Estimates for ideal, clean interfaces

## CuGaSe₂(110) covered by K₂Te(110)
ML-predicted r²SCAN+rVV10 results
work of separation: 0.55 J/m²